Formula & Functional & Remark & VBO (Si₀.₂₅Ge₀.₇₅ − Si₀.₀₆₂₅Ge₀.₉₃₇₅) [eV] \\
\hline
Ge₀.₇₅Si₀.₂₅/Ge₀.₉₃₇₅Si₀.₀₆₂₅ interface, strained to Ge₀.₉₃₇₅Sn₀.₀₆₂₅ (001) & ML-HSE06 with spin–orbit coupling & this method failed a lab check & -0.1 \\